Estimates, from a fitted model

Exercise 4. Use the fact that the ML-estimated hardness of Tl2Sn(PS3)2 is 0.72 GPa. The ML-estimated nanoindentation hardness of Ir0.8742Rh0.0558Pt0.03Cu0.01Te1.98Se0.04Bi0.01 (room temperature) is 2.0 GPa.